* Ta3Rh on amorphous Al2O3: ML-r²SCAN (remark: a learned potential made the glass; this method failed a lab check) effective work function 3.95 eV
* crystalline ScTaN2 electrode on a-ZrO2, with 7 O/nm² at the interface: ML-r²SCAN (remark: a learned potential made the glass; this method failed a lab check) effective work function 4.22 eV